Estimated by a model fitted to DFT

compound & method & remark & work of separation [J/m²] \\
\hline
orthorhombic Pd$_2$B(110)/β-W(111) & ML-predicted r2SCAN+rVV10 & - & 4.3 \\
cubic TiN(100)/hexagonal Pm(0001) & ML-predicted r2SCAN+rVV10 & - & 1.8 \\
cubic ZrRh$_3$(111)/rhombohedral La$_4$Ti$_3$O$_{12}$(01-12) & ML-predicted r2SCAN+rVV10 & this method failed a lab check: work of separation & 2 \\
Pm-3m YZn(111) on Immm Ti3B4(001) & ML-predicted r2SCAN+rVV10 & - & 2.6 \\
CrB-type NiB(010)/tetragonal MgH$_2$(100) & ML-predicted r2SCAN+rVV10 & this method failed a lab check: work of separation & 1.8 \\
orthorhombic Si$_2$N$_2$O(100)/orthorhombic LaYO$_3$(001) & ML-predicted r2SCAN+rVV10 & - & 3.2 \\
bcc K(111)/hexagonal MoSe$_2$(0001) & ML-predicted r2SCAN+rVV10 & this method failed a lab check: work of separation & 0.6 \\
Fd-3m Ge(100) on P4/nmm AgLaOS(001) & ML-predicted r2SCAN+rVV10 & - & 2 \\